# Machine-learning estimates

We ran ML-r2SCAN+rVV10 and r2SCAN on monoclinic SrSn3Te4 (Pm, #6) and found that its largest shear thickness coupling k2 is 11.7 %.
When rhombohedral V3BiAuO8 (R32, #155) is calculated with ML-r2SCAN+U and HSE06, the largest shear thickness coupling k2 is 1.2 %.
We ran ML-r2SCAN and HSE06 on cubic ZnMgCr4S8 (F-43m, #216) and found that its largest shear thickness coupling k2 is 0.2 %.
When monoclinic In3AsTeSe2 (Cm, #8) is calculated with ML-r2SCAN+rVV10 and r2SCAN, the largest shear thickness coupling k2 is 2.0 %.
When AgMg2InSe4 (Cm) is calculated with ML-r2SCAN meta-GGA, the largest shear thickness coupling k2 is 5.7 %.
We ran ML-r2SCAN meta-GGA on ZrPo2S3O3 (P213) and found that its largest shear thickness coupling k2 is 4.5 %.
When monoclinic Ag3VOSe3 (Cm, #8) is calculated with ML-r2SCAN meta-GGA, the largest shear thickness coupling k2 is 9.7 %.
When monoclinic CdFe3Te4 (Cm, #8) is calculated with ML-r2SCAN+U and HSE06, the largest shear thickness coupling k2 is 0.2 %.
We ran ML-r2SCAN meta-GGA on Zn2SiB2O7 (P-421m) and found that its largest shear thickness coupling k2 is 0.3 %.
We ran ML-r2SCAN+rVV10 and r2SCAN on monoclinic ordered Sr0.25Ba0.75S (Pm, #6) and found that its largest shear thickness coupling k2 is 0.2 %.
When Ti2Ni2InP (I-42d) is calculated with ML-r2SCAN meta-GGA, the largest shear thickness coupling k2 is 0.7 %.
We ran ML-r2SCAN+rVV10 and r2SCAN on LiMg2InSe4 (I-42m) and found that its largest shear thickness coupling k2 is 2.7 %.
We ran ML-r2SCAN meta-GGA on WPt3(PO4)6 (R3) and found that its largest shear thickness coupling k2 is 0.7 %.
We ran ML-r2SCAN meta-GGA on triclinic GdFeIn12Se21 (P1, #1) and found that its largest shear thickness coupling k2 is 1.4 %.
We ran ML-r2SCAN meta-GGA on trigonal Sr3Al3SnGe2H3 (P3m1, #156) and found that its largest shear thickness coupling k2 is 1.1 %.
When orthorhombic BaP2 (Pna21, #33) is calculated with ML-r2SCAN meta-GGA, the largest shear thickness coupling k2 is 0.8 %.
We ran ML-r2SCAN+U and HSE06 on rhombohedral MnSi(SO4)3 (R3c, #161) and found that its largest shear thickness coupling k2 is 1.1 %.
We ran ML-r2SCAN meta-GGA on trigonal YPtNbO6 (P312, #149) and found that its largest shear thickness coupling k2 is 1.0 %.
We ran ML-r2SCAN meta-GGA on Pb4Sn3TiO12 (P1) and found that its largest shear thickness coupling k2 is 33.8 %.
We ran ML-r2SCAN meta-GGA on Sr2Ga2GeO7 (P21) and found that its largest shear thickness coupling k2 is 1.0 %.
We ran ML-r2SCAN+rVV10 and r2SCAN on triclinic ZnInAlTe3S (P1, #1) and found that its largest shear thickness coupling k2 is 1.1 %.
We ran ML-r2SCAN+U and HSE06 on monoclinic ZnFe3Te4 (Cm, #8) and found that its largest shear thickness coupling k2 is 0.2 %.
When AlCO3 (P1) is calculated with ML-r2SCAN+U and HSE06, the largest shear thickness coupling k2 is 3.1 %.
We ran ML-r2SCAN meta-GGA on monoclinic CaMg2Al2P4 (Cm, #8) and found that its largest shear thickness coupling k2 is 6.1 %.
We ran ML-r2SCAN+rVV10 and r2SCAN on trigonal TiMo3Se4S4 (P3, #143) and found that its largest shear thickness coupling k2 is 0.2 %.
We ran ML-r2SCAN+rVV10 and r2SCAN on tetragonal Mg2SnSiAs4 (I-4, #82) and found that its largest shear thickness coupling k2 is 0.4 %.
When tetragonal Sr3MgTe3As6 (P43212, #96) is calculated with ML-r2SCAN meta-GGA, the largest shear thickness coupling k2 is 0.1 %.
We ran ML-r2SCAN+rVV10 and r2SCAN on tetragonal KInAs4 (I-4, #82) and found that its largest shear thickness coupling k2 is 2.5 %.
We ran ML-r2SCAN meta-GGA on hexagonal Sr4Zn3F14 (P-62m, #189) and found that its largest shear thickness coupling k2 is 6.1 %.
We ran ML-r2SCAN+U and HSE06 on rhombohedral MnTi(SO4)3 (R3c, #161) and found that its largest shear thickness coupling k2 is 0.8 %.
We ran ML-r2SCAN+rVV10 and r2SCAN on monoclinic Ag2MgSnSeS3 (Cm, #8) and found that its largest shear thickness coupling k2 is 5.5 %.
We ran ML-r2SCAN+rVV10 and r2SCAN on tetragonal BeGeSb2 (I-42d, #122) and found that its largest shear thickness coupling k2 is 0.1 %.